Machine-learning estimates, not calculations

Task: estimate the estimated HSE06 result for one Ba atom in place of a host Hf atom and the Hf monovacancy side by side in monoclinic HfO2.
Answer: binding energy evaluated at the host's own trapped hole's level 1.41 eV